Surrogate-model predictions

Calculations on V_Si–Na_i in sinoite (Si2N2O) with ML-estimated HSE06 hybrid DFT (remark: shallow levels aren't counted) yield an ε(3−/2−) − Ev of 3.75 eV.

Calculations on Si on Ga's site next to Sr on Ga's site in InGaZnO4 [P2/m] (an ordered alloy) with ML-predicted HSE06 hybrid DFT yield an E_bind (Si_Ga[+] + Sr_Ga[−] → (Si_Ga-Sr_Ga)[0], positive means attraction) of 0.58 eV.

Calculations on Re_Al–Na_i in alpha-Al2O3 with ML-estimated HSE06 hybrid DFT yield an E_bind (Re_Al[2+] + Na_i[+] → (Re_Al-Na_i)[3+], positive means attraction) of -0.69 eV.

With surrogate HSE06 hybrid DFT, we obtain for Nb_La–S_O in hexagonal La2O3 [P-3m1] (remark: shallow levels aren't counted) an ε(6+/8+) − Ev of 0.89 eV.

Calculations on Se_F–V_F in CaF2 [Fm-3m] with ML-predicted HSE06 hybrid DFT yield an E_bind (Se_F[2+] + V_F[+] → (Se_F-V_F)[3+], positive means attraction) of -0.01 eV.

Calculations on Be_i–F_i in monoclinic HfO2 with ML-estimated HSE06 hybrid DFT yield an E_bind (neutral pair from neutral constituents, positive means attraction) of 3.32 eV.

Calculations on V_C–Cr_i in 4H-SiC with ML-predicted HSE06 hybrid DFT yield an E_bind (V_C[0] + Cr_i[0] → (V_C-Cr_i)[0], positive means attraction) of 3.79 eV.

With estimated HSE06 hybrid DFT, we obtain for Ca_Ge–In_Ge in Ge an E_bind (Ca_Ge[0] + In_Ge[−] → (Ca_Ge-In_Ge)[−], positive means attraction) of 0.63 eV.

With surrogate HSE06 hybrid DFT, we obtain for Si_Zn–C_i in ZnO an E_bind (neutral pair from neutral constituents, positive means attraction) of 0.37 eV.

With estimated HSE06 hybrid DFT, we obtain for Mo_Ga–O_i in beta-Ga2O3 [C2/m] an E_bind (Mo_Ga[2+] + O_i[+] → (Mo_Ga-O_i)[3+], positive means attraction) of -0.04 eV.

Calculations on V_Cd-mediated Sc_Cd diffusion in CdTe (singly negative) with surrogate r2SCAN meta-GGA yield a migration barrier of 1.15 eV.

With estimated r2SCAN meta-GGA, we obtain for Cd hopping between interstitial positions in AlN (net charge 0) a migration barrier of 0.59 eV.

Calculations on Mo hopping between interstitial positions in GaSb (doubly positive) with ML-estimated r2SCAN meta-GGA yield a migration barrier of 1.06 eV.

Calculations on Sc on Ga's site next to interstitial Ga in zinc-blende GaP [F-43m] with estimated HSE06 hybrid DFT yield an E_bind (neutral pair from neutral constituents, positive means attraction) of 0.3 eV.

Calculations on Li on Mg's site next to Zn on Mg's site in MgO [Fm-3m] with ML-HSE06 hybrid DFT yield an E_bind (Li_Mg[−] + Zn_Mg[+] → (Li_Mg-Zn_Mg)[0], positive means attraction) of 0.58 eV.

With surrogate HSE06 hybrid DFT, we obtain for B_In–Be_i in CuAu-type In0.5Ga0.5As (long-range-ordered alloy) an E_bind (EF = Ev + Eg/2, positive means attraction) of 0.24 eV.